Properties predicted by machine learning for real and hypothetical materials (not simulated directly).

We ran ML-r2SCAN+rVV10 on the P4_2/mnm CrO2(100)/P4/mmm BaNb7O9(001) interface, fit 2 (remark: this method failed a lab check) and found that its work of separation is 2.30 J/m².

When the P4_2/mnm GeO2(101)/P-3m1 Sc2C(01-11) interface is calculated with ML-r2SCAN+rVV10 (remark: this method failed a lab check), the work of separation is 3.97 J/m².

We ran ML-r2SCAN+rVV10 on the Fm-3m RbI(100)/P4_2/mnm MnO2(110) interface (remark: this method failed a lab check) and found that its work of separation is 0.53 J/m².

We ran ML-r2SCAN+rVV10 on the Fddd RuAl2(111)/F-43m GaSb(110) interface (remark: this method failed a lab check) and found that its work of separation is 1.61 J/m².

When the F-43m GaN(110)/I4/mcm Fe2B(211) interface is calculated with ML-r2SCAN+rVV10 (remark: this method failed a lab check), the work of separation is 2.77 J/m².

When the Pna2_1 ZnCl2(010)/Pnma Sr3GeO(100) interface is calculated with ML-r2SCAN+rVV10 (remark: this method failed a lab check), the work of separation is 1.69 J/m².

When P4/mmm MnPt(101) on P63mc ZnO(11-20) is calculated with ML-r2SCAN+rVV10 (remark: this method failed a lab check), the work of separation is 1.76 J/m².

When the Fm-3m CsF(100)/Pnma MoO3(100) interface is calculated with ML-r2SCAN+rVV10 (remark: this method failed a lab check), the work of separation is 0.19 J/m².

We ran ML-r2SCAN+rVV10 on the P6_422 TaSi2(10-10)/I4_1/amd Mo2N(100) interface (remark: this method failed a lab check) and found that its work of separation is 3.69 J/m².

When Pm-3m K3AuO(110) on P6/mmm Li3N(10-10) is calculated with ML-r2SCAN+rVV10 (remark: this method failed a lab check), the work of separation is 0.65 J/m².

When the R3m MoS2(0001)/P6_3/mmc Tc(0001) interface is calculated with ML-r2SCAN+rVV10 (remark: this method failed a lab check), the work of separation is 1.60 J/m².

When P41212 Ti5Si4(001) on Pm-3m SrTiO3(100) is calculated with ML-r2SCAN+rVV10 (remark: this method failed a lab check), the work of separation is 2.33 J/m².

When the I4_1/a SrWO4(001)/Pm-3m SrHg(110) interface, fit 4 is calculated with ML-r2SCAN+rVV10 (remark: this method failed a lab check), the work of separation is 0.91 J/m².

We ran ML-r2SCAN+rVV10 on I41/amd TiO2(112) on Fm-3m Cu(100), fit 2 (remark: this method failed a lab check) and found that its work of separation is 1.08 J/m².

We ran ML-r2SCAN+rVV10 on the P-3m1 Ho2O2Se(0001)/Pm-3m BaSnO3(110) interface (remark: this method failed a lab check) and found that its work of separation is 1.43 J/m².

When the Pm-3m RbMnF3(100)/Fm-3m LaSb(100) interface is calculated with ML-r2SCAN+rVV10 (remark: this method failed a lab check), the work of separation is 0.99 J/m².

We ran ML-r2SCAN+rVV10 on the Pm-3m ScAl3(110)/P4_2/mnm GeO2(110) interface (remark: this method failed a lab check) and found that its work of separation is 2.14 J/m².

When the P6_422 TaSi2(10-10)/P-31m Ta2N(10-10) interface is calculated with ML-r2SCAN+rVV10 (remark: this method failed a lab check), the work of separation is 4.26 J/m².

When the R-3m KLuS2(0001)/P6_3/mmc WSe2(0001) interface is calculated with ML-r2SCAN+rVV10 (remark: this method failed a lab check), the work of separation is 0.25 J/m².

When the P4_2/mnm MgF2(110)/Fm-3m NdSb(100) interface is calculated with ML-r2SCAN+rVV10 (remark: this method failed a lab check), the work of separation is 0.57 J/m².

When the P-3m1 CaMg2Bi2(10-11)/Pm-3m KMnF3(100) interface is calculated with ML-r2SCAN+rVV10 (remark: this method failed a lab check), the work of separation is 1.06 J/m².

We ran ML-r2SCAN+rVV10 on the Pnma SrCO3(001)/Cmc2_1 K2Se3(100) interface (remark: this method failed a lab check) and found that its work of separation is 0.31 J/m².

We ran ML-r2SCAN+rVV10 on the P4_12_12 TeO2(101)/Pa-3 PdAs2(100) interface (remark: this method failed a lab check) and found that its work of separation is 0.57 J/m².

When the I4/mcm W5Si3(110)/Fm-3m PaN(110) interface is calculated with ML-r2SCAN+rVV10 (remark: this method failed a lab check), the work of separation is 3.49 J/m².